# Values estimated by a neural network (not calculations)

ML-r2SCANh gives Sc5Rh4Ir (P4/mmm) a heat of formation of -1.15 eV atom⁻¹.